Estimates, from a fitted model

# ML-estimated fundamental band gap [eV]; ML-estimated polycrystalline bulk modulus [GPa]; ML-estimated formation enthalpy [eV per atom]; ML-estimated volume per atom [Å³]; ML-estimated rigidity modulus [GPa]
EuLu2Se3.6S0.4: 1.77 62 -2.14 26.0 31.8
Ibam H6S2N2O20F12: 3.93 11 -0.68 12.64 5.5
As4Os: 0.29 140 -0.25 18.15 91
Sr2.7Ca0.3Bi1.06N0.97O0.05: 0.89 49 -1.08 28.0 35.7
I-42d Ca0.36La2Cd0.64S4: 2.61 69 -2.14 23.6 30.9
GaSe0.84Te0.16: 1.91 35 -0.78 25.2 18.7
CuGa0.31In0.69S2: 1.69 74 -0.65 20.4 28.7
CdMg4Ge2Sb2As4: 0.93 52 -0.36 25.2 23.1